Estimated by a model fitted to DFT

{"compound": "3C-SiC", "system": "1NN complex of substitutional Al on the Si site with the Pt_Si substitutional defect", "method": "ML-predicted HSE06", "association energy for Al_Si(-1) + Pt_Si(+1) → Al_Si–Pt_Si(0) [eV]": 0.51}
{"compound": "wurtzite AlN", "system": "La_Al substitutional defect and the Y_Al substitutional defect on neighbouring sites", "method": "ML-HSE06", "binding energy, neutral complex from neutral partners [eV]": -0.04}
{"compound": "zircon-type ZrSiO4", "system": "Sc at a site normally held by Si and F at a site normally held by O on neighbouring sites", "method": "surrogate HSE06", "binding energy (positive if they attract) (between neutral defects) [eV]": 6.12}
{"compound": "HfZrO4", "space_group": "Pc", "system": "yttrium atom occupying a zirconium site beside a beryllium atom occupying a zirconium site, an ordered alloy", "method": "ML-HSE06", "binding energy of the neutral pair [eV]": 1.4}